Estimates from a network trained on simulations.

compound & space group & functional & result \\
\hline
Y9Ga22Ge7Pd2 & P21/m & ML-r²SCAN & minimum plasma frequency 1.6 eV \\
lanthanum cobalt zinc germanide (La2CoZn3Ge4) & P-4m2 & ML-r²SCAN & DOS at the Fermi level 0.32 per eV per atom \\
Ta3W4B2 & Cmmm & ML-r²SCAN & root-mean-square Fermi velocity 5.5 ×10⁵ m/s \\
Y8Te6RuRh & Cmmm & ML-r²SCAN & DOS(E_F) 0.51 per eV per atom \\